Estimated by a model fitted to DFT

[ML-predicted r²SCAN+rVV10] Co2MnAl(110)/Ge2ON2(100) interface (remark: this method failed a lab check: work of separation): work of separation = 2.76 J/m²
[ML-predicted r²SCAN+rVV10] TiB2(0001)/Al(100) interface: work of separation = 4.23 J/m²
[ML-predicted r²SCAN+rVV10] Pm-3m LaZn(110) on P63/mmc MgMoN2(0001) (remark: this method failed a lab check: work of separation): work of separation = 2.45 J/m²
[ML-predicted r²SCAN+rVV10] CuTe(001)/TiNiSn(100) interface (remark: this method failed a lab check: work of separation): work of separation = 1.39 J/m²
[ML-predicted r²SCAN+rVV10] Y2C3(100)/InGaP2(001) [zincblende (100)] interface (remark: this method failed a lab check: work of separation): work of separation = 2.23 J/m²
[ML-predicted r²SCAN+rVV10] Fm-3m Rh(111) on Pnma Ca2Ge(001) (remark: this method failed a lab check: work of separation): work of separation = 2.68 J/m²
[ML-predicted r²SCAN+rVV10] FeNi3(100)/V2AlC(0001) interface: work of separation = 6.05 J/m²
[ML-predicted r²SCAN+rVV10] KGa3(112)/ZnIn2Te4(100) interface: work of separation = 0.91 J/m²
[ML-predicted r²SCAN+rVV10] NbB(010) covered by Ba(110) (remark: this method has passed no lab check, and failed one on pairs that react): work of separation = 1.56 J/m²
[ML-predicted r²SCAN+rVV10] R-3m Bi2Se3(0001) on R-3m KDyS2(0001): work of separation = 0.29 J/m²
[ML-predicted r²SCAN+rVV10] I4/mmm TiAl3(101) on Fm-3m Rb2O(100) (remark: this method failed a lab check: work of separation): work of separation = 0.54 J/m²
[ML-predicted r²SCAN+rVV10] Fe(100)/Ir(100) interface: work of separation = 5.33 J/m²
[ML-predicted r²SCAN+rVV10] TaGe2(0001)/CuPN2(100) interface (remark: this method failed a lab check: work of separation): work of separation = 2.66 J/m²
[ML-predicted r²SCAN+rVV10] TiRu(110)/Pt(111) interface: work of separation = 5.72 J/m²
[ML-predicted r²SCAN+rVV10] ZnO(10-10)/BaS(100) interface: work of separation = 0.91 J/m²
[ML-predicted r²SCAN+rVV10] ScPt3(110)/Rh(100) interface: work of separation = 4.66 J/m²